These calculated values have been blurred a little, so none is exact

Formula & Symmetry & System & Functional & Remark & Result \\
\hline
monoclinic ZrO2 & P21/c & C on O's site next to interstitial H & approximate HSE06 & - & pair binding energy ((C_O-Hᵢ)⁻ from C_O²⁻ + Hᵢ⁺, positive if bound) 2.12 eV \\
wurtzite AlN & - & Zn replacing Al paired with S replacing N (ZnAl–SN) & approximate HSE06 & - & pair binding energy ((S_N-Zn_Al)⁺ from S_N⁺ + Zn_Al⁰, positive if bound) 0.26 eV \\
alpha-GaN & - & F replacing N paired with Al replacing Ga (FN–AlGa) & approximate HSE06 & - & pair binding energy (neutral defects, positive if bound) 0.93 eV \\
hafnon (HfO₄Si) & - & Y replacing Hf paired with N replacing O (YHf–NO) & approximate HSE06 & - & pair binding energy ((N_O-Y_Hf)²⁻ from N_O⁻ + Y_Hf⁻, positive if bound) -0.72 eV \\
c-Si & - & Mn interstitial paired with a substitutional Ga dopant (Mnᵢ–Ga_Si) & approximate HSE06 & - & pair binding energy ((Ga_Si-Mnᵢ)⁺ from Ga_Si⁻ + Mnᵢ²⁺, positive if bound) 1.06 eV \\
alpha-Al₂O₃ & R-3c, rhombohedral & Mg replacing Al paired with Ga replacing Al (MgAl–GaAl) & approximate HSE06 & - & pair binding energy ((Ga_Al-Mg_Al)²⁺ from Ga_Al⁺ + Mg_Al⁺, positive if bound) 0.09 eV \\
ferroelectric orthorhombic HfO₂ & - & Sr replacing Hf paired with Sr replacing Hf (SrHf–SrHf) & approximate HSE06 & the host may rearrange around Sr_Hf–Sr_Hf(+2); the host may rearrange around Sr_Hf(+1) & pair binding energy ((Sr_Hf-Sr_Hf)²⁺ from Sr_Hf⁺ + Sr_Hf⁺, positive if bound) -0.16 eV \\
low quartz (O₂Si) & - & Si vacancy defect paired with S replacing O (VSi–SO) & approximate HSE06 & - & pair binding energy (EF = Ev + Eg/2, positive if bound) 6.88 eV \\